Output of a DFT surrogate for real and hypothetical materials (not simulated directly).

With ML-r2SCAN, we obtain for the (001) face of intermetallic Pd<sub>3</sub>Pt<sub>3</sub>In<sub>2</sub> (space group Pmmm, #47) a surface energy γ of 1.5 J/m².
With ML-r2SCAN, we obtain for the (100) surface of BiSb(As2O7)2 (space group Pna21) a surface energy γ of 0.7 J/m².